{"compound": "La2Zr2O7(110) on Na2PtO2(001)", "method": "ML-r2SCAN+rVV10 with HSE06 band edges", "valence band offset of the film with respect to the substrate [eV]": -2.25}
{"compound": "CdAs2(100) on BiSe2(10-1)", "method": "ML-r2SCAN+rVV10 with HSE06 band edges", "valence band offset of the film with respect to the substrate [eV]": 0.29}
{"compound": "PrN(100) on cubic CuI(110)", "method": "ML-r2SCAN+rVV10 with HSE06 band edges", "remark": "4f levels left out", "valence band offset of the film with respect to the substrate [eV]": 0.34}
{"compound": "ZrSe3(101) on cubic LaAlO3(110)", "method": "ML-r2SCAN+rVV10 with HSE06 band edges", "valence band offset of the film with respect to the substrate [eV]": 2.55}